Compound, Method, Remark, Predicted Tauc gap [eV]
(Nb2O5)0.316(TiO2)0.447(WO3)0.132(SiO2)0.105 glass, ML-r2SCAN with HSE06's shift, a learned potential made the glass; this method failed a lab check, 4.1
amorphous Sb9As7Se34Te50, ML-r2SCAN with HSE06's shift, a learned potential made the glass; this method failed a lab check, 0.7